# A fitted model's guesses for known or invented materials (not first-principles results)

| formula | symmetry | method | small-sphere absorption in water over the 700–1350 nm range [μm²/μm³] |
|---|---|---|---|
| Mn2CrSb | P4/nmm | ML-DFT (r2SCAN) | 5.4 |
| La2Lu2Ga3CuGe8 | P-4m2 | ML-DFT (r2SCAN) | 4.4 |